Estimated by a model fitted to DFT

ML-r2SCAN+rVV10 run on P3221 CaIr2P2(10-10) on R-3m RbNdO2(0001) finished: work of separation per unit area = 0.72 J m⁻²
ML-r2SCAN+rVV10 run on Fm-3m GeTe(100) on P-62m CaAgAs(10-10) finished: work of separation per unit area = 1.17 J m⁻²